Estimates from a network trained on simulations for known or invented materials

Ba<sub>4</sub>Zr<sub>3</sub>O<sub>10</sub>(118) slab (space group I4/mmm, tetragonal), from the bulk band edges
functional: ML-HSE06 hybrid DFT
ionization potential (IP): 5.08 eV

Sr<sub>2</sub>(C<sub>2</sub>O<sub>4</sub>)(HAsO<sub>3</sub>)<sub>2</sub>·4H<sub>2</sub>O(010) slab (space group P-1, triclinic), from the bulk band edges
functional: ML-HSE06 hybrid DFT
ionization potential (IP): 8.15 eV

Na2CoV2O7 (space group P-421m), (101) surface, from the bulk band edges
functional: ML-r²SCAN+U
ionization potential (IP): 5.93 eV

InSiS (space group Pnma), (101) surface, from the bulk band edges
functional: ML-HSE06 hybrid DFT
ionization potential (IP): 5.24 eV

BaAu<sub>2</sub>(MoO<sub>4</sub>)<sub>4</sub>(10-1) slab (space group C2/m, monoclinic), from the bulk band edges
functional: ML-r2SCAN meta-GGA
ionization potential (IP): 8.01 eV

CaCd2P2 (space group P-3m1), (0001) surface, from the bulk band edges
functional: ML-HSE06 hybrid DFT
ionization potential (IP): 4.23 eV

C<sub>18</sub>H<sub>6</sub>S<sub>3</sub>(010) slab (space group P2<sub>1</sub>, monoclinic), from the bulk band edges
functional: ML-r²SCAN+rVV10
ionization potential (IP): 5.14 eV

Ba<sub>2</sub>V<sub>2</sub>O<sub>7</sub>(100) slab (space group P-1, triclinic), from the bulk band edges
functional: ML-HSE06 hybrid DFT
ionization potential (IP): 7.80 eV

In<sub>2</sub>AlSb<sub>3</sub>(100) slab (space group I-4m2, tetragonal), from the bulk band edges
functional: ML-r²SCAN+rVV10
ionization potential (IP): 4.80 eV

DyAlO<sub>3</sub>(10-12) slab (space group P6<sub>3</sub>/mmc, hexagonal), from the bulk band edges
functional: ML-r2SCAN meta-GGA
remark: 4f levels left out
ionization potential (IP): 6.89 eV

CuAuGa<sub>2</sub>S<sub>4</sub>(-111) slab (space group P-1, triclinic), from the bulk band edges
functional: ML-HSE06 hybrid DFT
ionization potential (IP): 6.11 eV

BaLuIO<sub>6</sub>(10-12) slab (space group P312, trigonal), from the bulk band edges
functional: ML-HSE06 hybrid DFT
ionization potential (IP): 7.78 eV

BaAlF<sub>5</sub>(011) slab (space group P2<sub>1</sub>/c, monoclinic), from the bulk band edges
functional: ML-HSE06 hybrid DFT
ionization potential (IP): 9.70 eV

Sm<sub>3</sub>YO<sub>6</sub>(110) slab (space group Ia-3, cubic), from the bulk band edges
functional: ML-HSE06 hybrid DFT
remark: 4f levels left out
ionization potential (IP): 5.66 eV

K<sub>4</sub>CaMg<sub>3</sub>Po<sub>2</sub>O<sub>12</sub>(20-1) slab (space group C2/m, monoclinic), from the bulk band edges
functional: ML-r2SCAN meta-GGA
ionization potential (IP): 4.59 eV

GaAs(100) slab (space group F-43m, cubic), from the bulk band edges
functional: ML-HSE06 hybrid DFT
ionization potential (IP): 4.98 eV